| formula | symmetry | system | theory | remark | (0/-) defect level above the top of the valence band [eV] |
|---|---|---|---|---|---|
| Cd3ZnO4 | Pmn21 | Ni on Cd's site | ML-r2SCAN with HSE06 band edges | further charges may be stable | 1.94 |
| MgInAlS<sub>4</sub> | Imma, No. 74 | Mg<sub>S</sub> defect | ML-DD-RSH-CAM | further charges may be stable | 2.92 |
| Ag<sub>3</sub>NbTe<sub>4</sub> | P-43m, No. 215 | Ag<sub>Nb</sub> defect | ML-HSE | further charges may be stable | 0.50 |
| 2H epsilon-GaSe | - | N<sub>Se</sub> defect | ML-r2SCAN+rVV10 with HSE06 band edges | further charges may be stable | 0.21 |
| SrVO<sub>2</sub>(SeO<sub>3</sub>)F | Pbca, No. 61 | C<sub>O</sub> defect | ML-DD-RSH-CAM | further charges may be stable | 4.24 |
| CuHg<sub>2</sub>AlTe<sub>4</sub> | Pmn2<sub>1</sub>, No. 31 | Al<sub>Hg</sub> defect | ML-HSE | further charges may be stable | 1.15 |
| Ca<sub>2</sub>SiTe<sub>4</sub> | Pnma, No. 62 | Li<sub>Ca</sub> defect | ML-r2SCAN+rVV10 with HSE06 band edges | further charges may be stable | 0.43 |
| NaLi<sub>3</sub>SiO<sub>4</sub> | I4<sub>1</sub>/a, No. 88 | N<sub>O</sub> defect | ML-HSE | further charges may be stable | 3.11 |
| SrMg<sub>3</sub>SnN<sub>4</sub> | Cm, No. 8 | Si<sub>N</sub> defect | ML-r2SCAN with HSE06 band edges | further charges may be stable | 1.62 |
| Sc<sub>2</sub>Te<sub>3</sub> | Fddd, No. 70 | Mg<sub>Sc</sub> defect | ML-r2SCAN+rVV10 with HSE06 band edges | further charges may be stable | 0.00 |
| Tb<sub>2</sub>CdS<sub>4</sub> | Pnma, No. 62 | Mg<sub>Tb</sub> defect | ML-HSE | further charges may be stable; 4f levels left out | 0.34 |
| PdTaBO<sub>6</sub> | P2<sub>1</sub>/c, No. 14 | B<sub>i</sub> defect | ML-r2SCAN with HSE06 band edges | further charges may be stable | 2.24 |
| ScSb<sub>3</sub>O<sub>9</sub> | Cmcm, No. 63 | P<sub>Sb</sub> defect | ML-r2SCAN with HSE06 band edges | further charges may be stable | 3.42 |
| SrZr(PO<sub>4</sub>)<sub>2</sub> | P-1, No. 2 | Nb<sub>Zr</sub> defect | ML-HSE | further charges may be stable | 4.58 |
| Al2O3 | R-3c | Be on Al's site | ML-r2SCAN with HSE06 band edges | further charges may be stable | 1.92 |
| tetragonal BiCaSr2P | P4/mmm | Sr vacancy (V_{Sr}) | ML-HSE | further charges may be stable | 0.01 |
| Cu<sub>2</sub>ZnSiSe<sub>2</sub>S<sub>2</sub> | C2, No. 5 | Al<sub>Si</sub> defect | ML-r2SCAN with HSE06 band edges | further charges may be stable | 0.09 |
| KNaTe | Pnma, No. 62 | Sb<sub>Te</sub> defect | ML-HSE | further charges may be stable | 1.41 |
| Be<sub>15</sub>WS<sub>16</sub> | I-43m, No. 217 | N<sub>S</sub> defect | ML-HSE | further charges may be stable | 0.37 |
| NaInSeS | I2<sub>1</sub>2<sub>1</sub>2<sub>1</sub>, No. 24 | Se<sub>S</sub> defect | ML-HSE | further charges may be stable | 2.87 |
| Y<sub>4</sub>Ti<sub>2</sub>Ni<sub>3</sub>HgO<sub>14</sub> | P2<sub>1</sub>/c, No. 14 | N<sub>O</sub> defect | ML-HSE | further charges may be stable | 1.15 |
| SrSO<sub>4</sub> | Pnma, No. 62 | Na<sub>Sr</sub> defect | ML-r2SCAN with HSE06 band edges | further charges may be stable | 1.53 |
| MgAg<sub>2</sub>Te<sub>3</sub>P<sub>6</sub>Se<sub>6</sub> | C2/c, No. 15 | N<sub>Te</sub> defect | ML-r2SCAN+rVV10 with HSE06 band edges | further charges may be stable | 0.17 |
| Ba3Y4O9 | C2 | Li on Y's site | ML-DD-RSH-CAM | further charges may be stable | 2.00 |